{"compound": "AgBiGa4Se8", "space_group": "P-4", "method": "ML-r2SCAN+rVV10 and HSE06", "normal-incidence reflectivity from ε∞": 0.22}
{"compound": "AgO4PSr", "space_group": "Cmcm", "method": "ML-r2SCAN", "effective LO phonon energy ħω_LO [meV]": 42}